Estimates, from a fitted model

For each compound: ML-estimated band gap [electron volts]; ML-estimated atomic volume Ω [Å³]
Na3AgGe3Se8: 2.10 26
TiFe1.7Mn0.3O5: 1.74 10.7
Rb2HgI2Br2: 3.00 41
SnAlLiO4: 5.03 10.3
NaNi3O6Sn2: 2.10 12.4
InAs0.42Sb0.58: 0.11 31
SiS0.4Te1.6: 1.73 31
P4/nmm KGdSO: 4.22 21
YbIO: 2.79 23
CrIn3P9N3O24: 3.07 13.3
MgAg12Ge3O13: 1.97 14.5
Al0.63Ga0.37As: 2.16 23
YVZn2O6: 2.94 12.2
Ba2Si0.04Ti0.96O4: 4.79 17.5
CsZn0.2W1.8O6: 3.41 15.7
RbSn2AsSe5 (Cmc21, no. 36): 1.63 30
C0.95S0.05: 1.94 9.4
BaNb2As2O11: 3.37 14.5
Rb32Ir6Se21 (P31m, no. 157): 1.09 36
TiBr0.95Cl0.05O: 1.96 18.9
Sr2Mo1.34Re0.66O6: 0.17 12.5
As0.6Ta1.4S5: 1.60 23
NaS2H3: 4.65 16.7
LiNb0.8Ir0.2Bi0.0076O3: 1.83 10.6